These calculated values have been blurred a little, so none is exact.

Approximate HSE06 + SOC | the interface of Si0.4375Ge0.5625 with Si0.8125Ge0.125Sn0.0625 grown on Si0.75Ge0.25(001) | conduction band step from the first layer to the second layer | -0.3 eV
The value we adopt for the approximate HSE06 metastable E_c − ε(4+/3+) of N on O's site next to a vacancy of In in InGaZnO4 (P2/m, an ordered alloy) (remark: N_O–v_In(+4) may not be converged) is about 1.0 eV.
Question: For H as an interstitial at the interface of In0.5Al0.5P on In0.5Ga0.5P(001) (1.55×10¹⁴ per cm²), what is the segregation energy from bulk In0.5Ga0.5P in approximate HSE06? Answer: about 0.03 eV.
Note that the approximate dielectric-dependent hybrid + SOC conduction band step from the first layer to the second layer for the interface of Ca0.5Pb0.5GeO3 with CaHfO3 grown on LaGaO3(001) (remark: this method failed a lab check: barrier for electrons) is 3.49 eV.
Modelling Cu in Co at 650 K with approximate r2SCAN, one finds that the free energy of grain boundary segregation is 0.00 eV.
Estimated relative energy of the most stable configuration found at 4.04 Å separation (q = +1, closest pair set to zero) for a V_O-N_O pair in monoclinic zirconia (approximate r2SCAN): 0.10 eV.
Based on approximate r2SCAN, the rigid work of separation for a Cr3Mg gate on a-HfO2 (remark: a learned potential made the glass) is estimated at 2.42 J m-2.
Property: pair binding energy (neutral defects, positive if bound); system: a N_O-Ga_Zn pair in wurtzite zinc oxide (P6_3mc, no. 186); approximate HSE06 value: about 1.99 eV.
Approximate r2SCAN+rVV10 | Cmcm VB(010) on Ia-3 Dy2O3(110) (remark: this method failed a lab check: work of separation) | work of interfacial separation | 2.03 J m-2
The entry for the interface of In0.5Al0.5As on InP(001) records the approximate r2SCAN conduction band step from InP to In0.5Al0.5As as 0.32 eV.
Next is diffusion of interstitial As in zinc selenide (ZnSe) (F-43m, no. 216, zinc-blende, singly negative) (remark: In r2SCAN, at the highest saddle, a mostly filled level lies 0.18 eV above the host's conduction edge, so with that method's gap the defect may not hold this charge there), where approximate r2SCAN puts the 3D migration barrier at about 0.58 eV.
What does approximate HSE06 give for the 2D migration barrier in the (0 0 1) plane of diffusion of interstitial P in zinc oxide (ZnO) (P6_3mc, no. 186, wurtzite, triply positive) (remark: In r2SCAN a form with the displaced host atom further from the guest, or the host further rearranged, lies up to 0.3 eV below the lowest compact form; At the lowest form or the saddle a carrier is only weakly bound, and spreads over much of the supercell)? 1.1 eV.
In the case of phosphorus occupying the nitrogen site at the boundary between the AlN layer and the underlying GaN(0001) (2.85×10¹⁴ atoms/cm²), the segregation energy from bulk AlN from approximate HSE06 is -1.3 eV.
